Surrogate-model predictions for materials that may not exist (not first-principles results).

amorphous P0.8La0.2O2.3–GaN interface
functional: ML-r2SCAN with hybrid band edges
remark: a learned potential made the glass; this method failed a lab check
conduction band offset of P0.8La0.2O2.3 with respect to GaN: 4.62 eV